A fitted model's guesses for materials that may not exist:

Cu (111)/HfGeO4 (112) | ML-r2SCAN+rVV10 with HSE06 band edges | electron barrier 2.96 eV
Bi(0001) on LiTaO3(10−10) (lithium niobate structure) | ML-r2SCAN+rVV10 with HSE06 band edges | electron barrier 1.58 eV
Sb (0001)/KBr (110) | ML-r2SCAN+rVV10 with HSE06 band edges | electron barrier 3.03 eV
Fe(110) on Ca-ended CaSnO3(010) (orthorhombic perovskite structure) | ML-r2SCAN+rVV10 with HSE06 band edges | electron barrier 0.27 eV
Pd (111)/4H-type SiC (11−20) | ML-r2SCAN+rVV10 with HSE06 band edges | electron barrier 1.77 eV
V (110)/SnO2 (110) | ML-r2SCAN+rVV10 with HSE06 band edges | electron barrier -0.49 eV
Cr (110)/Mg2SiO4 (100) | ML-r2SCAN+rVV10 with HSE06 band edges | electron barrier 2.74 eV
K (110)/CaTiO3 (001) | ML-r2SCAN+rVV10 with HSE06 band edges | electron barrier -0.06 eV
TiN (001)/CaSnO3 (001) | ML-r2SCAN+rVV10 with HSE06 band edges | electron barrier 0.24 eV
Rh (111)/MgTiO3 (10−14) | ML-r2SCAN+rVV10 with HSE06 band edges | electron barrier 1.54 eV
Al(111) on Y2SiO5(−111) (X2 oxyorthosilicate structure) | ML-r2SCAN+rVV10 with HSE06 band edges | electron barrier 2.18 eV
Fe(110) on YAlO3(100) (orthorhombic perovskite structure) | ML-r2SCAN+rVV10 with HSE06 band edges | electron barrier 3.04 eV
Ca (111)/SrO (110) | ML-r2SCAN+rVV10 with HSE06 band edges | electron barrier 0.56 eV
NiAl (110)/La2O3 (0001) | ML-r2SCAN+rVV10 with HSE06 band edges | electron barrier 1.98 eV
Pt (001)/Ca-terminated CaZrO3 (010) | ML-r2SCAN+rVV10 with HSE06 band edges | electron barrier 2.54 eV
CuAu(101) on Si3N4(0001) (β-silicon nitride structure) | ML-r2SCAN+rVV10 with HSE06 band edges | electron barrier 4.02 eV
Pd (111)/La2O3 (0001) | ML-r2SCAN+rVV10 with HSE06 band edges | electron barrier 2.92 eV
Tl(0001) on NaTaO3(001) (orthorhombic perovskite structure) | ML-r2SCAN+rVV10 with HSE06 band edges | electron barrier 0.10 eV
Nb(110) on MgO(110) (rock salt structure) | ML-r2SCAN+rVV10 with HSE06 band edges | electron barrier 2.41 eV
Zn (0001)/Sn-terminated SrSnO3 (010) | ML-r2SCAN+rVV10 with HSE06 band edges | electron barrier 0.75 eV
Au (111)/Li3PO4 (110) | ML-r2SCAN+rVV10 with HSE06 band edges | electron barrier 5.44 eV
Ag (111)/MgWO4 (010) | ML-r2SCAN+rVV10 with HSE06 band edges | electron barrier 0.97 eV
Cu (001)/ZnWO4 (010) | ML-r2SCAN+rVV10 with HSE06 band edges | electron barrier 0.53 eV
Co (0001)/α-cristobalite-type SiO2 (111) | ML-r2SCAN+rVV10 with HSE06 band edges | electron barrier 4.68 eV